ML estimates for materials that may not exist:

ML-r²SCAN run on crystalline MoTa/a-Al₂O₃ stack (remark: a learned potential made the glass; this method failed a lab check) finished: metal gate effective work function = 4.15 eV
ML-r2SCAN+rVV10 with HSE06 band edges run on P63/mmc Hf(0001) on R-3c LaAlO3(01-12) (remark: this method failed a lab check) finished: Schottky barrier height for electrons = 1.74 eV